Rough figures, taken from calculations and perturbed at random

approximate HSE06 gives one F atom in place of a host O atom and the O_i defect side by side in bixbyite Y2O3 (remark: F_O–O_i(-1) has rearranged away from the named sites) a defect-pair binding energy for F_O(+1) + O_i(-2) → F_O–O_i(-1) of 1.39 eV.

approximate HSE06 predicts that a missing silicon atom beside sulfur on the carbon site in 4H-SiC (remark: S_C–v_Si can rearrange into a lower defect; v_Si can rearrange into a lower defect) has a binding energy of the pair in charge state -2 of 5.74 eV.

approximate HSE06 gives the Al-on-Si substitution with an interstitial F atom as its nearest neighbour in α-quartz SiO2 (remark: Al_Si–F_i(0) can rearrange into a lower defect; Al_Si–F_i can rearrange into a lower defect; F_i can rearrange into a lower defect) a charge-conserving binding energy for Al_Si(0) + F_i(0) → Al_Si–F_i(0) of 1.49 eV.

approximate HSE06 gives Al on Hf's site next to Sn on Hf's site in monoclinic HfO2 a complex binding energy, Al_Hf(-1) + Sn_Hf(-2) → Al_Hf–Sn_Hf(-3) of 0.2 eV.

approximate HSE06 predicts that Bi on Si's site next to interstitial F in c-Si has a binding energy (positive if they attract) (between neutral defects) of 1.5 eV.

approximate HSE06 gives the first-neighbour pair formed by the Al-on-Si substitution and La on the Zr sublattice in ZrSiO4 (I41/amd) (remark: the host may rearrange around Al_Si–La_Zr(+1)) a binding energy of the complex formed via Al_Si(+1) + La_Zr(0) → Al_Si–La_Zr(+1) of 0.68 eV.

approximate HSE06 predicts that substitutional N on the O sublattice paired with Na substituting for Mg in periclase (MgO) (remark: N_O–Na_Mg(+4) may not be converged; N_O(+4) may not be converged) has a binding energy at E_F = the valence band's top of 2.56 eV.

approximate HSE06 predicts that the As_Si-Sb_Si pair in SiGe, ordered as zinc blende (the real alloy is random) has a E_B (neutral) of 0.09 eV.

approximate HSE06 predicts that O replacing a N atom beside B replacing a Si atom in β-Si3N4 (remark: the host may rearrange around O_N(-3); some electrons of O_N(-3) may be the host's own) has a binding energy (Fermi level at the conduction band's bottom) of -2.04 eV.

approximate HSE06 gives the Al_Zr-Mg_Zr pair in monoclinic ZrO2 (remark: the host may rearrange around Al_Zr–Mg_Zr(0)) a binding energy (positive if they attract) (between neutral defects) of 1.55 eV.

approximate HSE06 predicts that the Ga vacancy paired with Hf on the In sublattice at nearest-neighbour distance in crystalline InGaZnO4, with Ga and Zn ordered in rows (remark: Hf_In–v_Ga can rearrange into a lower defect; v_Ga(-2) can rearrange into a lower defect; v_Ga can rearrange into a lower defect) has a binding energy of the complex formed via Hf_In(+1) + v_Ga(-2) → Hf_In–v_Ga(-1) of 1.56 eV.

approximate HSE06 gives the Sn_Ga-N_i pair in wurtzite GaN (P63mc) a binding energy (positive if they attract) (between neutral defects) of 0.99 eV.